Estimated by a model fitted to DFT

formula & method & remark & result \\
\hline
Fm-3m Cu(110) on R-3m NaInSe2(10-14) & surrogate r2SCAN+rVV10 & this method failed a lab check: work of separation & work of interfacial separation 1.17 J m-2 \\
ZrSi$_{2}$(001) (Cmcm)/GdGaO$_{3}$(001) (Pnma) & surrogate r2SCAN+rVV10 & this method failed a lab check: work of separation & work of interfacial separation 1.54 J m-2 \\
Nb$_{3}$Sn(110) (Pm$\bar{3}$n)/Sr$_{3}$P$_{2}$O$_{8}$(01$\bar{1}$2) (R$\bar{3}$m) & surrogate r2SCAN+rVV10 & this method failed a lab check: work of separation & work of interfacial separation 1.51 J m-2 \\
Nb$_{3}$Pt(111) (Pm$\bar{3}$n)/Ir(111) (Fm$\bar{3}$m) & surrogate r2SCAN+rVV10 & - & work of interfacial separation 5.08 J m-2 \\
InTe(110) (Fm$\bar{3}$m)/TaC(100) (Fm$\bar{3}$m) & surrogate r2SCAN+rVV10 & - & work of interfacial separation 1.1 J m-2 \\
Cr$_{2}$O$_{3}$(01$\bar{1}$2) (R$\bar{3}$c)/WS$_{2}$(0001) (P6$_{3}$/mmc) & surrogate r2SCAN+rVV10 & - & work of interfacial separation 0.45 J m-2 \\
Hf$_{5}$Ge$_{3}$(10$\bar{1}$0) (P6$_{3}$/mcm)/Ge(100) (Fd$\bar{3}$m) & surrogate r2SCAN+rVV10 & this method failed a lab check: work of separation & work of interfacial separation 2.57 J m-2 \\
P-6m2 ZrTe(11-20) on P-3m1 BaMg2P2(0001) & surrogate r2SCAN+rVV10 & this method failed a lab check: work of separation & work of interfacial separation 1.09 J m-2 \\
Cs(100) (Im$\bar{3}$m)/RbCaF$_{3}$(110) (Pm$\bar{3}$m) & surrogate r2SCAN+rVV10 & this method failed a lab check: work of separation & work of interfacial separation 0.29 J m-2 \\
Cr(100) (Im$\bar{3}$m)/KDyS$_{2}$(10$\bar{1}$4) (R$\bar{3}$m) & surrogate r2SCAN+rVV10 & this method failed a lab check: work of separation & work of interfacial separation 1.53 J m-2 \\
TiO(201) (C2/m)/NaCl(110) (Fm$\bar{3}$m) & surrogate r2SCAN+rVV10 & this method failed a lab check: work of separation & work of interfacial separation 0.68 J m-2 \\
NiAl(110) (Pm$\bar{3}$m)/HfTe$_{2}$(0001) (P$\bar{3}$m1) & surrogate r2SCAN+rVV10 & - & work of interfacial separation 0.48 J m-2 \\
TiC(100) (Fm$\bar{3}$m)/ZrW$_{2}$(110) (Fd$\bar{3}$m) & surrogate r2SCAN+rVV10 & - & work of interfacial separation 3.78 J m-2 \\
Hf(0001) (P6$_{3}$/mmc)/Ti(10$\bar{1}$1) (P6$_{3}$/mmc) & surrogate r2SCAN+rVV10 & - & work of interfacial separation 4.08 J m-2 \\
HfGeO$_{4}$(001) (I4$_{1}$/a)/PbBr$_{2}$(100) (Pnma) & surrogate r2SCAN+rVV10 & - & work of interfacial separation 0.35 J m-2 \\
Ti(0001) on Mo2C(101) (ζ-Fe2N structure) & surrogate r2SCAN+rVV10 & this method has passed no lab check, and failed one on pairs that react & work of separation (WoS) 5.15 J m-2 \\
Nb$_{4}$N$_{5}$(001) (I4/m)/ZnO$_{2}$H$_{2}$(001) (P2$_{1}$2$_{1}$2$_{1}$) & surrogate r2SCAN+rVV10 & this method failed a lab check: work of separation & work of interfacial separation 1.57 J m-2 \\
P63/mmc Ti(10-10) on Aea2 Si2CN4(100) & surrogate r2SCAN+rVV10 & this method failed a lab check: work of separation & work of interfacial separation 2.87 J m-2 \\
LaMg$_{3}$(100) (Fm$\bar{3}$m)/Ge$_{2}$ON$_{2}$(110) (Cmc2$_{1}$) & surrogate r2SCAN+rVV10 & this method failed a lab check: work of separation & work of interfacial separation 3.17 J m-2 \\
Pm-3m RuAl(110) on P-3m1 Sc2C(0001) & surrogate r2SCAN+rVV10 & - & work of interfacial separation 3.77 J m-2 \\
ZnTe(110) (F$\bar{4}$3m)/ZnS(110) (F$\bar{4}$3m) & surrogate r2SCAN+rVV10 & - & work of interfacial separation 0.2 J m-2 \\
Y$_{3}$Ge$_{5}$(010) (Fdd2)/TiAl(001) (P4/mmm) & surrogate r2SCAN+rVV10 & - & work of interfacial separation 3.17 J m-2 \\
Nb$_{2}$Se(001) (C2/m)/Pd(110) (Fm$\bar{3}$m) & surrogate r2SCAN+rVV10 & - & work of interfacial separation 2.4 J m-2 \\
Ta(100) (Im$\bar{3}$m)/MoP(0001) (P$\bar{6}$m2) & surrogate r2SCAN+rVV10 & - & work of interfacial separation 5.12 J m-2 \\
TbHg(100) (Pm$\bar{3}$m)/ZnTe(110) (F$\bar{4}$3m) & surrogate r2SCAN+rVV10 & this method failed a lab check: work of separation & work of interfacial separation 1.88 J m-2 \\
YB$_{4}$(001) (P4/mbm)/PaN(100) (Fm$\bar{3}$m) & surrogate r2SCAN+rVV10 & - & work of interfacial separation 3.97 J m-2 \\
ZrRh$_{3}$(110) (Pm$\bar{3}$m)/BaSrTi$_{2}$O$_{6}$(100) (I4mm) [perovskite (110)] & surrogate r2SCAN+rVV10 & this method failed a lab check: work of separation & work of interfacial separation 1.96 J m-2 \\
NiSi$_{3}$P$_{4}$(101) (I$\bar{4}$2m)/ZnS(110) (F$\bar{4}$3m) & surrogate r2SCAN+rVV10 & - & work of interfacial separation 1.15 J m-2 \\
ThN(111) (Fm$\bar{3}$m)/CdTe(111)A (F$\bar{4}$3m) & surrogate r2SCAN+rVV10 & this method failed a lab check: work of separation & work of interfacial separation 1.63 J m-2 \\
Ta$_{2}$GaC(0001) (P6$_{3}$/mmc)/ZrAl$_{3}$(101) (I4/mmm) & surrogate r2SCAN+rVV10 & - & work of interfacial separation 4 J m-2 \\
CdBr$_{2}$(0001) (P6$_{3}$mc)/Al$_{4}$CO$_{4}$(110) (Cmc2$_{1}$) & surrogate r2SCAN+rVV10 & - & work of interfacial separation 0.23 J m-2 \\
interface between Zn(0001) and VSi$_{2}$(11$\bar{2}$1) & surrogate r2SCAN+rVV10 & this method has passed no lab check, and failed one on pairs that react & work of separation (WoS) 1.78 J m-2 \\